Surrogate-model predictions

{"compound": "P63/mmc La(0001) on Fm-3m HfC(100)", "method": "estimated r2SCAN+rVV10", "ideal work of separation (W_sep) [J/m²]": 2.2}
{"compound": "Al(111) on Re-ended ReB2(0001) (rhenium diboride structure)", "method": "estimated r2SCAN+rVV10", "remark": "this method has passed no lab check, and failed one on pairs that react", "separation work [J/m²]": 4.78}
{"compound": "La (111) on spinel-type ZnGa2O4 (001)", "method": "estimated r2SCAN+rVV10", "remark": "this method failed a lab check: a work of adhesion's change between two substrates", "separation work [J/m²]": 2.02}
{"compound": "Cr (110) on GeO2 (100) (rutile type)", "method": "estimated r2SCAN+rVV10", "remark": "this method failed a lab check: a work of adhesion's change between two substrates", "separation work [J/m²]": 3.62}
{"compound": "RbTmO2 (10-11) [R-3m] covered by YGa2 (10-11) [P6/mmm]", "method": "estimated r2SCAN+rVV10", "remark": "this method failed a lab check: work of separation", "ideal work of separation (W_sep) [J/m²]": 0.73}
{"compound": "V2C (010) [Pbcn] covered by Sb2Te (0001) [P-3m1]", "method": "estimated r2SCAN+rVV10", "ideal work of separation (W_sep) [J/m²]": 2.12}
{"compound": "Pm-3m VTc(110) on Pca21 ZrO2(100)", "method": "estimated r2SCAN+rVV10", "remark": "this method failed a lab check: work of separation", "ideal work of separation (W_sep) [J/m²]": 2.28}
{"compound": "NaInSe2 (10-14) [R-3m] covered by TaIr3 (100) [Pm-3m]", "method": "estimated r2SCAN+rVV10", "remark": "this method failed a lab check: work of separation", "ideal work of separation (W_sep) [J/m²]": 1.96}